Values estimated by a neural network (not simulated directly):

hexagonal scandium niobium indium telluride Sc4Nb3In2Te11 (P-6m2, no. 187) by ML-r²SCAN+rVV10 → lowest plasmon 16.9 eV